# A fitted model's guesses

| Crystal | Theory | Interface energy [J/m²] |
|---|---|---|
| NiSi/4H-SiC(000-1) Schottky contact | ML-DFT (r2SCAN) | 1.9 |
| ZrNi<sub>2</sub>Ga/BAs(110) Schottky contact | ML-DFT (r2SCAN) | 0.7 |